Estimates, from a fitted model

Columns: ML-estimated minimum direct gap [eV]; ML-estimated linear thermal expansivity [ppm/K]; ML-estimated characteristic Debye temperature [K]; ML-estimated Young's modulus [GPa]
Mg(ClO$_3$)$_2$ (space group P2$_1$, no. 4) 7.73 36.8 310 35.5
Cd$_2$Al$_2$S$_5$ 3.15 9.7 270 59